Estimates from a network trained on simulations for real and hypothetical materials.

Task: estimate the ML-r2SCAN result for V6CTe2 in C2/m.
Answer: plasmonic quality −ε1/ε2 at 633 nm 0.00

Task: estimate the ML-r2SCAN result for Ba₆AuPt₅ in Cmmm.
Answer: plasmonic quality −ε1/ε2 at 633 nm 0.00

Q: What does ML-r2SCAN give for Sr₂Au₆As₃ in P6̄2m?
A: The plasmonic quality −ε1/ε2 at 633 nm is 0.01.

Q: What does ML-r2SCAN give for TaCo7 in I4/mmm?
A: The plasmonic quality −ε1/ε2 at 633 nm is 0.08.

Q: What does ML-r2SCAN give for La₅Ga₅Pd₁₂ in P2₁?
A: The plasmonic quality −ε1/ε2 at 633 nm is 0.09.

Task: estimate the ML-r2SCAN result for ZrTa₄Co₉Sn₁₂ in R3.
Answer: plasmonic quality −ε1/ε2 at 633 nm 0.00

Task: estimate the ML-r2SCAN result for YMg2In3 in P4/mmm.
Answer: plasmonic quality −ε1/ε2 at 633 nm 0.59

Q: What does ML-r2SCAN give for Ni₂Ir₃Zn₄ in C2/m?
A: The plasmonic quality −ε1/ε2 at 633 nm is 0.25.